Surrogate-model predictions

crystal & functional & remark & interfacial work of separation [J/m²] \\
\hline
orthorhombic ScSi(010)/cementite-type Cr₃C(010) & surrogate r2SCAN+rVV10 & - & 3.6 \\
cubic Yb(110)/β′-TaRu(110) & surrogate r2SCAN+rVV10 & - & 2.5 \\
MgAl₂O₄(001) (spinel type)–Os(0001) interface & surrogate r2SCAN+rVV10 & this method failed a lab check: a work of adhesion's change between two substrates & 0.9 \\
tetragonal SrHCl(001)/hexagonal InGaO₃(11-20) & surrogate r2SCAN+rVV10 & - & 0.8 \\
orthorhombic PtSi(101)/fcc Pd(100) & surrogate r2SCAN+rVV10 & - & 3.7 \\
α-SrTa₂O₆(001)/tetragonal SnO(001) & surrogate r2SCAN+rVV10 & - & 0.4 \\
cubic CdS(111)B/cubic InAs(111)A & surrogate r2SCAN+rVV10 & - & 1.6 \\
marcasite-type NiSb₂(101)/tetragonal Ti₅Si₄(100) & surrogate r2SCAN+rVV10 & - & 2.5 \\